## IrRhLa<sub>3</sub> (C2/m, monoclinic)
ML-r2SCAN results
plasma frequency: 2.7 eV